Estimates from a network trained on simulations for possibly hypothetical materials (not simulated directly):

ML-r2SCAN run on ThFe2SiC in Cmcm finished: resistivity times mean free path along best axis = 46.5 ×10⁻¹⁶ Ω m²
ML-r2SCAN run on BaNiSi2 in Pnma finished: resistivity times mean free path along best axis = 19.7 ×10⁻¹⁶ Ω m²
ML-r2SCAN run on PrRh4Ga in P6/mmm finished: resistivity times mean free path along best axis = 10.9 ×10⁻¹⁶ Ω m²
ML-r2SCAN run on SrLaY4Sc4In5Ge5 in P-3 finished: resistivity times mean free path along best axis = 29.6 ×10⁻¹⁶ Ω m²
ML-r2SCAN run on Sc2Zn3Fe21 in P3m1 finished: resistivity times mean free path along best axis = 17.0 ×10⁻¹⁶ Ω m²
ML-r2SCAN run on Y6IrGe2 in P-62m finished: resistivity times mean free path along best axis = 24.9 ×10⁻¹⁶ Ω m²
ML-r2SCAN run on Ca17Ni6Ge7Pt6 in C2/m finished: resistivity times mean free path along best axis = 23.1 ×10⁻¹⁶ Ω m²
ML-r2SCAN run on YSc4Ir5 in P4/mmm finished: resistivity times mean free path along best axis = 15.3 ×10⁻¹⁶ Ω m²
ML-r2SCAN run on Mg5Rh6Sn in Immm finished: resistivity times mean free path along best axis = 10.6 ×10⁻¹⁶ Ω m²
ML-r2SCAN run on Zr3InS in C2/m finished: resistivity times mean free path along best axis = 16.4 ×10⁻¹⁶ Ω m²
ML-r2SCAN run on Zn3Ga2Sn3 in P21/c finished: resistivity times mean free path along best axis = 10.8 ×10⁻¹⁶ Ω m²
ML-r2SCAN run on ScPt6Al8 in R-3 finished: resistivity times mean free path along best axis = 18.4 ×10⁻¹⁶ Ω m²
ML-r2SCAN+rVV10 run on BaSrAu2Sb2 in P-3m1 finished: resistivity times mean free path along best axis = 236 ×10⁻¹⁶ Ω m²
ML-r2SCAN run on CrIn2AgPt6 in P-1 finished: resistivity times mean free path along best axis = 16.7 ×10⁻¹⁶ Ω m²
ML-r2SCAN run on BiPdSb in P4/nmm finished: resistivity times mean free path along best axis = 16.9 ×10⁻¹⁶ Ω m²
ML-r2SCAN+rVV10 run on SrY2Bi2 in P4/mbm finished: resistivity times mean free path along best axis = 76 ×10⁻¹⁶ Ω m²
ML-r2SCAN run on CoInGa2 in Cmcm finished: resistivity times mean free path along best axis = 16.2 ×10⁻¹⁶ Ω m²
ML-r2SCAN run on Ho3Mg4Zr6Zn7Ir3 in P-6m2 finished: resistivity times mean free path along best axis = 17.8 ×10⁻¹⁶ Ω m²
ML-r2SCAN run on Zr3MnCo8Si3Mo in P2/m finished: resistivity times mean free path along best axis = 20.9 ×10⁻¹⁶ Ω m²
ML-r2SCAN run on MnPd2Rh3 in Cmmm finished: resistivity times mean free path along best axis = 7.6 ×10⁻¹⁶ Ω m²
ML-r2SCAN run on ZrPd2Al in P63/mmc finished: resistivity times mean free path along best axis = 10.3 ×10⁻¹⁶ Ω m²
ML-r2SCAN run on FeRu6P4 in P-6m2 finished: resistivity times mean free path along best axis = 15.3 ×10⁻¹⁶ Ω m²
ML-r2SCAN run on Au4Ge5Si2 in P2/m finished: resistivity times mean free path along best axis = 14.3 ×10⁻¹⁶ Ω m²
ML-r2SCAN run on EuOBr in P4/nmm finished: resistivity times mean free path along best axis = 154 ×10⁻¹⁶ Ω m²
ML-r2SCAN run on BaCa2Au9 in R-3m finished: resistivity times mean free path along best axis = 16.7 ×10⁻¹⁶ Ω m²
ML-r2SCAN run on Sc2Fe2Si2C in C2/m finished: resistivity times mean free path along best axis = 22.1 ×10⁻¹⁶ Ω m²
ML-r2SCAN run on Y6Ni27MoW2 in P1 finished: resistivity times mean free path along best axis = 23.3 ×10⁻¹⁶ Ω m²
ML-r2SCAN run on V4Cr3Fe2 in P-3m1 finished: resistivity times mean free path along best axis = 15.7 ×10⁻¹⁶ Ω m²
ML-r2SCAN run on Mg2PtCu3 in R-3m finished: resistivity times mean free path along best axis = 10.8 ×10⁻¹⁶ Ω m²
ML-r2SCAN run on Y9Mg2Zn6Au4 in Cmmm finished: resistivity times mean free path along best axis = 15.2 ×10⁻¹⁶ Ω m²
ML-r2SCAN run on HfMgZn in Imma finished: resistivity times mean free path along best axis = 12.6 ×10⁻¹⁶ Ω m²
ML-r2SCAN run on BaPdVO6 in P312 finished: resistivity times mean free path along best axis = 93 ×10⁻¹⁶ Ω m²